The Sr–Mo exchange defect in Sr₃MoO₆ [P2₁/c] (charge: 0) was studied in ML-r²SCAN, where its site-exchange energy for two neighboring atoms equals 4.12 eV.